{"compound": "schafarzikite-type MgSb2O4", "system": "substitutional Ti impurity at the O site", "method": "ML-r²SCAN with HSE06 band edges", "remark": "further charges may be stable", "transition level above valence band (+1/0) [eV]": 2.3}
{"compound": "rhombohedral BiDyTe3", "space_group": "R3m, rhombohedral", "system": "Te interstitial", "method": "ML-HSE06", "remark": "further charges may be stable; 4f levels left out", "transition level above valence band (+1/0) [eV]": 0.3}
{"compound": "MgGeN2", "space_group": "Pna21", "system": "Mn on Ge's site", "method": "ML-HSE06", "remark": "further charges may be stable", "transition level above valence band (+1/0) [eV]": 1.1}
{"compound": "ReO3-type scandium trifluoride", "system": "H in an interstitial position", "method": "ML-r²SCAN with HSE06 band edges", "remark": "further charges may be stable", "transition level above valence band (+1/0) [eV]": 6.4}
{"compound": "Y6TeO12", "space_group": "R-3", "system": "N on O's site", "method": "ML-HSE06", "remark": "further charges may be stable", "transition level above valence band (+1/0) [eV]": 1.2}
{"compound": "β-indium(III) sulfide", "system": "H in an interstitial position", "method": "ML-HSE06", "remark": "further charges may be stable", "transition level above valence band (+1/0) [eV]": 1.9}
{"compound": "monoclinic Zn2V2O7 (zinc pyrovanadate)", "space_group": "C2/c, monoclinic", "system": "substitutional N impurity at the O site", "method": "ML-r²SCAN with HSE06 band edges", "remark": "further charges may be stable", "transition level above valence band (+1/0) [eV]": 1.1}
{"compound": "Na2Ga2GeS6", "space_group": "Fdd2", "system": "S on Ge's site", "method": "ML-r²SCAN+rVV10 with HSE06 band edges", "remark": "further charges may be stable", "transition level above valence band (+1/0) [eV]": 1.1}
{"compound": "HfTi3O8", "space_group": "Cm", "system": "Al on Ti's site", "method": "ML-HSE06", "remark": "further charges may be stable", "transition level above valence band (+1/0) [eV]": 0.9}
{"compound": "C8H12Cd2O11", "space_group": "P-1", "system": "Cd vacancy", "method": "ML-r²SCAN with HSE06 band edges", "remark": "further charges may be stable", "transition level above valence band (+1/0) [eV]": 1.0}
{"compound": "hexagonal CdSe (cadmium selenide)", "space_group": "P63mc, hexagonal", "system": "substitutional Er impurity at the Cd site", "method": "ML-r²SCAN+rVV10 with HSE06 band edges", "remark": "further charges may be stable; 4f levels left out", "transition level above valence band (+1/0) [eV]": 1.6}
{"compound": "orthorhombic In2O3 (indium(III) oxide)", "space_group": "Pbcn, orthorhombic", "system": "substitutional Fe impurity at the O site", "method": "ML-HSE06", "remark": "further charges may be stable", "transition level above valence band (+1/0) [eV]": 2.4}
{"compound": "hexagonal WSe2 (tungsten diselenide)", "space_group": "P63/mmc, hexagonal", "system": "H in an interstitial position", "method": "ML-r2SCAN", "remark": "further charges may be stable", "transition level above valence band (+1/0) [eV]": 1.1}
{"compound": "cubic ZrS2O8", "space_group": "P213, cubic", "system": "substitutional Cr impurity at the O site", "method": "ML-r²SCAN with HSE06 band edges", "remark": "further charges may be stable", "transition level above valence band (+1/0) [eV]": 3.5}
{"compound": "monoclinic Mo2ZnO7", "space_group": "P21, monoclinic", "system": "H in an interstitial position", "method": "ML-r²SCAN with HSE06 band edges", "remark": "further charges may be stable", "transition level above valence band (+1/0) [eV]": 3.5}
{"compound": "rhombohedral ordered In0.75Al0.25P", "space_group": "R3, rhombohedral", "system": "P antisite on the In site", "method": "ML-r²SCAN with HSE06 band edges", "remark": "further charges may be stable", "transition level above valence band (+1/0) [eV]": 1.2}
{"compound": "orthorhombic ordered Sr0.75Ca0.25O", "space_group": "Cmmm, orthorhombic", "system": "substitutional Cl impurity at the O site", "method": "ML-r²SCAN with HSE06 band edges", "remark": "further charges may be stable", "transition level above valence band (+1/0) [eV]": 4.8}
{"compound": "orthorhombic Ag3AsSe4", "space_group": "Pmn21, orthorhombic", "system": "substitutional Ru impurity at the As site", "method": "ML-r²SCAN+rVV10 with HSE06 band edges", "remark": "further charges may be stable", "transition level above valence band (+1/0) [eV]": 0.4}
{"compound": "tetragonal PtS (platinum monosulfide)", "space_group": "P42/mmc, tetragonal", "system": "substitutional Cl impurity at the S site", "method": "ML-r²SCAN with HSE06 band edges", "remark": "further charges may be stable", "transition level above valence band (+1/0) [eV]": 1.6}
{"compound": "trigonal AlGeP", "space_group": "P3m1, trigonal", "system": "substitutional Sb impurity at the P site", "method": "ML-HSE06", "remark": "further charges may be stable", "transition level above valence band (+1/0) [eV]": 0.0}
{"compound": "rhombohedral Ca3(BO3)2 (tricalcium diborate)", "space_group": "R-3c, rhombohedral", "system": "substitutional Be impurity at the B site", "method": "ML-r²SCAN with HSE06 band edges", "remark": "further charges may be stable", "transition level above valence band (+1/0) [eV]": 0.9}
{"compound": "monoclinic UPbCs2S4", "space_group": "P2/m, monoclinic", "system": "Pb antisite on the U site", "method": "ML-DD-RSH-CAM", "remark": "further charges may be stable", "transition level above valence band (+1/0) [eV]": 0.7}
{"compound": "cubic PbCa3S4", "space_group": "Pm-3m, cubic", "system": "H in an interstitial position", "method": "ML-r²SCAN+rVV10 with HSE06 band edges", "remark": "further charges may be stable", "transition level above valence band (+1/0) [eV]": 0.9}
{"compound": "trigonal Pt2Ba5O9", "space_group": "P321, trigonal", "system": "H in an interstitial position", "method": "ML-DD-RSH-CAM", "remark": "further charges may be stable", "transition level above valence band (+1/0) [eV]": 2.7}